Estimated by a model fitted to DFT

## δ-TaNi3(010) deposited on cubic CoSi(100)
estimated r2SCAN+rVV10 results
work of separation: 4.87 J/m²

## cubic Cu3Au(111) deposited on cubic Li2Te(110)
estimated r2SCAN+rVV10 results
remark: this method failed a lab check: work of separation
work of separation: 0.97 J/m²

## orthorhombic TiGe2(010) deposited on orthorhombic IrGe(001)
estimated r2SCAN+rVV10 results
work of separation: 2.57 J/m²

## body-centered cubic W(110) deposited on tetragonal TlInSe2(110)
estimated r2SCAN+rVV10 results
remark: this method failed a lab check: work of separation
work of separation: 2.16 J/m²

## cubic CuI(110) deposited on monoclinic Ta2O5(100)
estimated r2SCAN+rVV10 results
work of separation: 0.23 J/m²

## hexagonal YB2(11-20) deposited on cubic Ir(100)
estimated r2SCAN+rVV10 results
work of separation: 4.66 J/m²

## hexagonal Zr(10-10) deposited on cubic Nb3Sn(100)
estimated r2SCAN+rVV10 results
work of separation: 4.06 J/m²

## Ni(001) on a graphite-structured C(0001) substrate
estimated r2SCAN+rVV10 results
remark: this method failed its lab check
work of separation: 0.63 J/m²

## Os(0001) on CdF2(111) (fluorite structure)
estimated r2SCAN+rVV10 results
remark: this method failed a lab check: a work of adhesion's change between two substrates
work of separation: 1.15 J/m²

## rhombohedral RbLaSe2(10-14) deposited on zinc-blende BN(110)
estimated r2SCAN+rVV10 results
work of separation: 0.39 J/m²

## cubic ScNiSb(110) deposited on SiC(110) (F-43m)
estimated r2SCAN+rVV10 results
work of separation: 2.68 J/m²

## cubic ZrMo2(111) deposited on L12 TmIn3(110)
estimated r2SCAN+rVV10 results
work of separation: 3.32 J/m²

## orthorhombic TiP2S6(110) deposited on rhombohedral MgCN2(01-12)
estimated r2SCAN+rVV10 results
work of separation: 0.3 J/m²

## orthorhombic Mo2C(101) deposited on t-ZrO2(101)
estimated r2SCAN+rVV10 results
remark: this method failed a lab check: work of separation
work of separation: 1.93 J/m²

## Rh(111) on a LaScO3(010) substrate
estimated r2SCAN+rVV10 results
remark: this method failed a lab check: a work of adhesion's change between two substrates
work of separation: 1.58 J/m²

## cubic ScS(100) deposited on hexagonal YSi2(10-11)
estimated r2SCAN+rVV10 results
work of separation: 0.92 J/m²

## Pm-3m HfRu(111) on F-43m SiGe(110)
estimated r2SCAN+rVV10 results
remark: this method failed a lab check: work of separation
work of separation: 3.85 J/m²

## CsCl-type TbMg(110) deposited on tetragonal MgF2(110)
estimated r2SCAN+rVV10 results
remark: this method failed a lab check: work of separation
work of separation: 1.03 J/m²

## Pm-3m HoHg(110) on Fd-3m HfMo2(100)
estimated r2SCAN+rVV10 results
work of separation: 3.2 J/m²

## body-centered cubic Ta(100) deposited on monoclinic Pt3Si(11-1)
estimated r2SCAN+rVV10 results
work of separation: 4.85 J/m²

## B2 HoHg(110) deposited on Cu3Au-type HfIr3(100)
estimated r2SCAN+rVV10 results
work of separation: 4 J/m²

## cubic Mg2Sn(111) deposited on rhombohedral NaBiO3(0001)
estimated r2SCAN+rVV10 results
work of separation: 2.16 J/m²

## Cmcm Ta3N5(110) on P-31m CaSb2O6(10-12)
estimated r2SCAN+rVV10 results
work of separation: 1.43 J/m²

## B32 LiGa(111) deposited on D0a Cu3Al(100)
estimated r2SCAN+rVV10 results
work of separation: 1.54 J/m²

## hexagonal SrAgP(10-10) deposited on orthorhombic MoO3(100)
estimated r2SCAN+rVV10 results
work of separation: 0.67 J/m²

## P4/mmm NbRu(101) on P4/mmm TiAlN2(110) [rock salt (100)]
estimated r2SCAN+rVV10 results
work of separation: 3.15 J/m²

## hexagonal ZrB2(0001) deposited on orthorhombic KAuO2(010)
estimated r2SCAN+rVV10 results
remark: this method failed a lab check: work of separation
work of separation: 0.54 J/m²

## B2 YbIn(111) deposited on β-Co(111)
estimated r2SCAN+rVV10 results
work of separation: 2.76 J/m²

## tetragonal TiH2(101) deposited on tetragonal MnO2(101)
estimated r2SCAN+rVV10 results
remark: this method failed a lab check: work of separation
work of separation: 2.89 J/m²

## D03 LaMg3(111) deposited on hexagonal MoS2(0001)
estimated r2SCAN+rVV10 results
remark: this method failed a lab check: work of separation
work of separation: 1.19 J/m²

## cubic V3Sn(100) deposited on rhombohedral LiPb(10-11)
estimated r2SCAN+rVV10 results
work of separation: 2.14 J/m²

## Cmc21 Cs2S3(110) on P-3m1 PtS2(0001)
estimated r2SCAN+rVV10 results
work of separation: 0.25 J/m²